Estimated by a model fitted to DFT

With estimated r2SCAN+rVV10, we obtain for monoclinic Co2Al9(101) covered by hexagonal WC(10-11) a work per unit area to separate the interface into two free surfaces of 3.74 J/m2. With estimated r2SCAN+rVV10, we obtain for cubic Ba3SnO(110) covered by cubic HfMo2(110) a work per unit area to separate the interface into two free surfaces of 1.7 J/m2. Calculations on P63/mmc Ti2GaC(0001) on Pm-3m Ti3InN(110) with estimated r2SCAN+rVV10 yield a work per unit area to separate the interface into two free surfaces of 3.75 J/m2. Calculations on tetragonal Zr5Te4(110) covered by orthorhombic Mo2C(111) with estimated r2SCAN+rVV10 yield a work per unit area to separate the interface into two free surfaces of 2.26 J/m2. With estimated r2SCAN+rVV10, we obtain for tetragonal BaTiO3(210) covered by tetragonal AgInTe2(110) a work per unit area to separate the interface into two free surfaces of 0.78 J/m2. With estimated r2SCAN+rVV10, we obtain for rhombohedral Bi(01-12) covered by tetragonal RuO2(100) a work per unit area to separate the interface into two free surfaces of 0.97 J/m2. Calculations on I-42d AgInSe2(110) on I4/mcm SrS2(112) with estimated r2SCAN+rVV10 yield a work per unit area to separate the interface into two free surfaces of 0.85 J/m2. Calculations on rhombohedral BaGeF6(01-12) covered by cubic CoGa(110) with estimated r2SCAN+rVV10 (remark: this method failed a lab check: work of separation) yield a work per unit area to separate the interface into two free surfaces of 0.58 J/m2. Calculations on hexagonal WN(10-10) covered by cubic Co2FeAl(110) with estimated r2SCAN+rVV10 yield a work per unit area to separate the interface into two free surfaces of 2.52 J/m2. With estimated r2SCAN+rVV10, we obtain for cubic GaP(110) covered by tetragonal Pt3Ge(112) (remark: this method failed a lab check: work of separation) a work per unit area to separate the interface into two free surfaces of 2.25 J/m2. Calculations on I4/mcm Cr5B3(112) on P-3m1 SrZn2P2(10-11) with estimated r2SCAN+rVV10 (remark: this method failed a lab check: work of separation) yield a work per unit area to separate the interface into two free surfaces of 2.22 J/m2. Calculations on orthorhombic ZrPtGe(001) covered by orthorhombic Ta5B6(010) with estimated r2SCAN+rVV10 yield a work per unit area to separate the interface into two free surfaces of 3.86 J/m2. Calculations on hexagonal TiB2(10-11) covered by rhombohedral MoB2(10-14) with estimated r2SCAN+rVV10 yield a work per unit area to separate the interface into two free surfaces of 3.19 J/m2. With estimated r2SCAN+rVV10, we obtain for hexagonal TaB2(10-12) covered by rhombohedral HgIn(10-14) a work per unit area to separate the interface into two free surfaces of 2.32 J/m2. With estimated r2SCAN+rVV10, we obtain for cubic BaO(100) covered by orthorhombic NaMgF3(010) a work per unit area to separate the interface into two free surfaces of 1.8 J/m2. Calculations on tetragonal MoSi2(110) covered by hexagonal Co(0001) with estimated r2SCAN+rVV10 yield a work per unit area to separate the interface into two free surfaces of 4.22 J/m2.